Values estimated by a neural network for real and hypothetical materials

Ti3Rh on amorphous ZrO2 by ML-r²SCAN (remark: a learned potential made the glass) → W$_{sep}$ (unrelaxed) 4.18 J/m2
crystalline Tc gate on a-Al$_{2}$O$_{3}$, interfacial oxygen 4.5 nm⁻² by ML-r²SCAN (remark: a learned potential made the glass) → W$_{sep}$ (unrelaxed) 1.71 J/m2
crystalline Cd$_{3}$NbN$_{4}$ gate on a-HfO$_{2}$ by ML-r²SCAN (remark: a learned potential made the glass) → W$_{sep}$ (unrelaxed) 2.06 J/m2
crystalline Mo$_{3}$W gate on a-HfO$_{2}$, interfacial oxygen 4.5 nm⁻² by ML-r²SCAN (remark: a learned potential made the glass) → W$_{sep}$ (unrelaxed) 2.97 J/m2
largely disordered CuZr on amorphous ZrO2 by ML-r²SCAN (remark: a learned potential made the glass) → W$_{sep}$ (unrelaxed) 4.07 J/m2
Au3Zr on amorphous ZrO2 with 4.5 O/nm² between them by ML-r²SCAN (remark: a learned potential made the glass) → W$_{sep}$ (unrelaxed) 4.10 J/m2
crystalline Pt3Tc on amorphous Al2O3 by ML-r²SCAN (remark: a learned potential made the glass) → W$_{sep}$ (unrelaxed) 1.56 J/m2
crystalline Re$_{3}$Zn gate on a-Al$_{2}$O$_{3}$ by ML-r²SCAN (remark: a learned potential made the glass) → W$_{sep}$ (unrelaxed) 1.61 J/m2